# Machine-learning estimates for real and hypothetical materials (not simulated directly)

strontium (001) on top of Co-terminated cobalt monosilicide (111) (FeSi type) / ML-r²SCAN+rVV10 (remark: this method failed a lab check) / work of separation (WoS): 2.16 J/m^2
cadmium (0001) on top of boron nitride (0001) (layered boron nitride structure) / ML-r²SCAN+rVV10 (remark: this method failed a lab check) / work of separation (WoS): 0.37 J/m^2
cadmium (0001) on top of boron nitride (110) (zinc blende structure) / ML-r²SCAN+rVV10 (remark: this method failed a lab check) / work of separation (WoS): 0.44 J/m^2
iridium (001) on top of tantalum hemicarbide (01−12) (anti-CdI2 type) / ML-r²SCAN+rVV10 (remark: this method failed a lab check) / work of separation (WoS): 5.28 J/m^2